Estimated by a model fitted to DFT

o-HfO2 (Pca21), Sn-on-Hf substitution directly beside an extra O atom between lattice sites | estimated HSE06 (remark: shallow levels aren't counted) | 0/-2 charge-state transition energy above the VBM: 2.31 eV
A-type La2O3, Nb-on-La substitution paired with Sr occupying one La site at nearest-neighbour distance | ML-estimated HSE06 | stabilization energy of the pair in Nb_La(-2) + Sr_La(-1) → Nb_La–Sr_La(-3): -0.05 eV
wurtzite gallium(III) nitride (P6_3mc), complex formed by the vanadium interstitial and the manganese interstitial | ML-predicted HSE06 (remark: shallow levels aren't counted) | charge-state transition level (5+/4+) under the CBM: 2.82 eV
beta-Ga2O3 (C2/m), Be on Ga's site next to P on O's site | ML-predicted HSE06 (remark: shallow levels aren't counted) | thermodynamic charge transition level (+2/0) from the valence band: 2.5 eV
monoclinic ZrO2, Ca_Zr-Mn_Zr pair | surrogate HSE06 (remark: shallow levels aren't counted) | (-1/-2) level measured from the valence band maximum: 1.52 eV
rhombohedral LaAlO3, arsenic substituting for oxygen paired with an extra, interstitial hydrogen atom | surrogate HSE06 | reaction energy gain for As_O(-1) + H_i(-1) → As_O–H_i(-2): 0.21 eV
cubic CaF2, Sn on the Ca site beside substitutional Ca on the F sublattice | surrogate HSE06 (remark: shallow levels aren't counted) | ε(+5/+3) − E_V: 3.6 eV
Al2O3 (C2/m), vacancy-mediated Cu diffusion, θ-phase, on Al's site, paired with a vacancy of Al, charge -5 | ML-predicted r2SCAN | diffusion barrier: 2.18 eV
silicon, substitutional Ag on the Si sublattice paired with an As_Si substitution | surrogate HSE06 | pair binding energy for a Fermi level at the conduction band's bottom: 1.35 eV
alpha-quartz GeO2 (P3121), F on O's site next to interstitial C | estimated HSE06 | defect-pair binding energy for F_O(+1) + C_i(0) → F_O–C_i(+1): 1.98 eV
litharge-type SnO, Cu interstitial beside Y replacing a Sn atom | estimated HSE06 | binding energy (Fermi level at the conduction band's bottom): -0.12 eV
SiC (F-43m), Sc on the Si site paired with a Si vacancy in the 0 charge state, 3C | surrogate r2SCAN | rate-limiting migration barrier: 5.27 eV
C (Fd-3m), nearest-neighbor pair of Sb in place of one C atom and substitutional Al on the C sublattice | ML-predicted HSE06 (remark: shallow levels aren't counted) | transition level above valence band (+1/0): 1.77 eV
wurtzite AlN, Fe occupying one Al site directly beside Zr occupying one Al site | ML-HSE06 | neutral-state association energy: 2.08 eV
bulk 2H-MoS2, +1 state of interstitial Ru | ML-HSE06 | rate-limiting migration barrier: 1.22 eV
zinc-blende GaSb, tin atom occupying a gallium site beside an O_Sb substitution | estimated HSE06 | defect-pair binding energy for O_Sb(-1) + Sn_Ga(+1) → O_Sb–Sn_Ga(0): 0.87 eV
rutile SnO2, chlorine atom at an interstitial site beside substitutional yttrium on the tin sublattice | ML-estimated HSE06 | binding energy at E_F = the conduction band's bottom: 0.95 eV
Si2N2O (Cmc21), Te occupying one N site immediately neighbouring the Si monovacancy | ML-estimated HSE06 | binding energy (positive if they attract) (Te_N(+1) + v_Si(-3) → Te_N–v_Si(-2)): 5.12 eV
hafnon, HfSiO4, nearest-neighbor pair of zirconium at a silicon site and scandium on the hafnium site | estimated HSE06 | binding energy (attraction positive) for Sc_Hf(-1) + Zr_Si(-2) → Sc_Hf–Zr_Si(-3): -0.39 eV
zinc-blende GaAs (F-43m), Y-on-Ga substitution directly beside Ba on the Ga sublattice | ML-HSE06 | binding energy for E_F pinned at the valence band's top: 0.12 eV
HfZrO4 (Pc), W_Hf-V_Hf pair, an ordered alloy | ML-estimated HSE06 | energy released by the reaction W_Hf(+2) + v_Hf(-4) → W_Hf–v_Hf(-2): 1.86 eV
wurtzite ZnO, Ta_Zn substitution beside Sn replacing a Zn atom | ML-HSE06 (remark: shallow levels aren't counted) | charge transition level (+3/+2) below the conduction band minimum: 0.81 eV
zircon, ZrSiO4, Sc substituting for Zr as a nearest neighbour of Be at a site normally held by Si | ML-estimated HSE06 | binding energy with pair and constituents neutral: 0.89 eV
h-BN (P63/mmc), nearest-neighbour pair of a vacant N site and N on the B sublattice | estimated HSE06 (remark: shallow levels aren't counted) | +1/0 thermodynamic level below the CBM: 2.87 eV